Machine-learning estimates, not calculations

A complex of Ga in place of one In atom and La replacing a Ga atom in In0.5Ga0.5As, with In and Ga in alternate (001) planes (the real alloy is mostly random) was studied in estimated HSE06, where its E_B (neutral) equals 0.16 eV.
Fe on Be's site next to Nb on Be's site in wurtzite BeO was studied in ML-estimated HSE06, where its binding energy of the pair in charge state -3 equals 0.59 eV.
Be on the Mo sublattice next to Ag on the Mo sublattice in 2H-MoS2 in P63/mmc was studied in estimated HSE06, where its binding energy (positive if they attract) (Ag_Mo(-1) + Be_Mo(-1) → Ag_Mo–Be_Mo(-2)) equals 0.8 eV.
The nearest-neighbour configuration of Y on the Si sublattice and a vacancy on the Hf sublattice in hafnon, HfSiO4 was studied in ML-predicted HSE06, where its neutral complex dissociation energy equals 2.61 eV.
Substitutional Re on the Ce sublattice next to a F_i interstitial in fluorite CeO2 was studied in ML-predicted HSE06, where its binding energy (positive if they attract) (Fermi level at mid-gap) equals 0.81 eV.
Ga on Si's site next to interstitial Fe in α-quartz SiO2 was studied in ML-predicted HSE06, where its binding energy associated with Ga_Si(-1) + Fe_i(0) → Ga_Si–Fe_i(-1) equals 0.29 eV.
Within ML-HSE06, a complex of F on the O site and a Ni atom at an interstitial site in rutile (TiO2) is found to have a Fermi-level-dependent binding energy at mid-gap of -0.08 eV.
One Li atom in place of a host B atom adjacent to the C-on-B substitution in c-BN was studied in estimated HSE06, where its binding energy (positive if they attract) (C_B(+1) + Li_B(-1) → C_B–Li_B(0)) equals 1.39 eV.
A Na interstitial beside Cd at a Hf site in monoclinic HfO2 in P21/c was studied in ML-estimated HSE06, where its equilibrium binding energy at the host's own trapped hole's level equals 0.16 eV.
Within ML-predicted HSE06, Hf at a site normally held by Zr in the first coordination shell of a single Be interstitial in monoclinic ZrO2 is found to have a binding energy when E_F lies at mid-gap of 0.04 eV.
Within ML-predicted HSE06, a Ca_Al substitution next to a Sn atom occupying an Al site in wurtzite AlN in P63mc is found to have a fixed-charge binding energy (q = +2) of -0.2 eV.
An In atom occupying an Al site beside substitutional Cl on the O sublattice in corundum (Al2O3) was studied in ML-estimated HSE06, where its binding energy (positive if they attract) (Cl_O(+1) + In_Al(0) → Cl_O–In_Al(+1)) equals 0.19 eV.